Within ML-DFT (r2SCAN), CaAsF6 [R-3] is found to have a hole effective mass mp* of 14.7 m_e.
CH6BeCl3P [Pc] was studied in ML-r2SCAN+rVV10, where its hole effective mass mp* equals 7.5 m_e.
C13H10IO2P [C2] was studied in ML-r2SCAN+rVV10, where its hole effective mass mp* equals 7.5 m_e.
C15H13I2SbOMo [P-1] was studied in ML-r2SCAN+rVV10, where its hole effective mass mp* equals 9.3 m_e.
Within ML-r2SCAN+rVV10, TlCaLaCl6 [P-31c] is found to have a hole effective mass mp* of 1.13 m_e.
B2Cr3O12 [Fddd] was studied in ML-DFT (r2SCAN), where its hole effective mass mp* equals 9.1 m_e.
Sr4NSe2Br [R3m] was studied in ML-r2SCAN+rVV10, where its hole effective mass mp* equals 9.1 m_e.
Within ML-r2SCAN+U, ZnGa(O2)F5 [Imma] is found to have a hole effective mass mp* of 14.4 m_e.
HfTa3O6 [R-3] was studied in ML-DFT (r2SCAN), where its hole effective mass mp* equals 2.28 m_e.
NaPr(SeO4)2 [P-1] was studied in an ML model of a calculation of effective masses (r2SCAN on HSE06's structure, without spin-orbit coupling), where its average hole effective mass equals 6.5 m_e.
Ba4Ge7N11Cl3 [P-1] was studied in ML-r2SCAN+rVV10, where its hole effective mass mp* equals 3.13 m_e.
Within ML-DFT (r2SCAN), Gd2NH3 [Pn-3m] is found to have a hole effective mass mp* of 0.39 m_e.
BaAc2NpN5 [Immm] was studied in ML-DFT (r2SCAN), where its hole effective mass mp* equals 1.10 m_e.
Ba9Ca14Mn7S20O10 [I4] was studied in ML-r2SCAN+U, where its hole effective mass mp* equals 18.6 m_e.
CaSnOI2 [P1] was studied in ML-DFT (r2SCAN), where its hole effective mass mp* equals 1.15 m_e.
C8H14NO7Ir [P-1] was studied in ML-r2SCAN+rVV10, where its hole effective mass mp* equals 8.2 m_e.
Within ML-DFT (r2SCAN), Ag2Ga2TeS3 [C2] is found to have a hole effective mass mp* of 0.83 m_e.
Within ML-r2SCAN+U, TlMo2O2Cl7 [Pmmn] is found to have a hole effective mass mp* of 6.6 m_e.
Within ML-r2SCAN+U, LiCr(TeO3)2 [I-42d] is found to have a hole effective mass mp* of 8.2 m_e.
La3In5Se12 [Ia-3d] was studied in ML-r2SCAN+rVV10, where its hole effective mass mp* equals 1.81 m_e.
Within ML-r2SCAN+U, Sc11W12SbO48 [P2/m] is found to have a hole effective mass mp* of 6.2 m_e.
Within ML-DFT (r2SCAN), NaAc4AuO8 [P-1] is found to have a hole effective mass mp* of 3.3 m_e.
Y2O2(SeO3) [P21/c] was studied in ML-DFT (r2SCAN), where its hole effective mass mp* equals 4.7 m_e.
VOF [C2/m] was studied in ML-r2SCAN+U, where its hole effective mass mp* equals 6.1 m_e.
RbZnBr3 [Cmc21] was studied in ML-r2SCAN+rVV10, where its hole effective mass mp* equals 2.20 m_e.
Within ML-r2SCAN+U, MgGeSc2O6 [R-3] is found to have a hole effective mass mp* of 2.14 m_e.
Within ML-DFT (r2SCAN), CeAl2SnF14 [C2/m] is found to have a hole effective mass mp* of 10.2 m_e.
BaZnMnF6 [P312] was studied in ML-r2SCAN+U, where its hole effective mass mp* equals 18.3 m_e.
Within ML-r2SCAN+rVV10, C8F6O4S2Ir [P-1] is found to have a hole effective mass mp* of 6.9 m_e.
TlCoMnSe3 [P21/m] was studied in ML-HSE06 + SOC, where its hole effective mass mp* equals 1.03 m_e.
Within ML-DFT (r2SCAN), Cu2GeO4 [C2/m] is found to have a hole effective mass mp* of 3.24 m_e.
Within ML-r2SCAN+U, Sr2CaV2HgN6O18 [P21/c] is found to have a hole effective mass mp* of 14.2 m_e.